Estimated by a model fitted to DFT

Q: What does ML-estimated HSE give for the (Y_Cu–N_O) defect complex in cuprite (Cu2O)?
A: The binding energy (positive if they attract) (N_O(-1) + Y_Cu(+2) → N_O–Y_Cu(+1)) is 1.47 eV.